Estimated by a model fitted to DFT

Crystal & Theory & Remark & Work of separation per unit area [J/m^2] \\
\hline
I4/mcm CuAl2(110) on P4/nmm PrOBr(001) & ML-r²SCAN+rVV10 & this method failed a lab check: work of separation & 0.29 \\